Estimates, from a fitted model

# ML-estimated formation enthalpy [eV atom⁻¹]; ML-estimated volume per atom V₀ [Å³]
Na2FeSnS4 is -0.91 23.8
KBeF3 is -3.42 14.19
Cl3In is -1.40 26.5
Ti2Ni3Si is -0.64 12.68
AlRhS3 is -0.91 16.80
NdSI is -2.11 32.3
LuSeI is -1.82 33.0
Fe0.85Zn0.15O is -1.52 10.41
Al(BH4)3 is -0.03 10.26
Tb2W2O7 is -2.91 12.46
Na2Mg2SiO5 is -2.86 12.15
Tl2FeS4 is -0.38 24.9
Si2P2Se6 is -0.37 24.3
ZnAg4S3 is -0.30 19.67
Pd3Co7 is -0.02 12.31
ZnOP0.0792As0.0008 is -1.81 12.24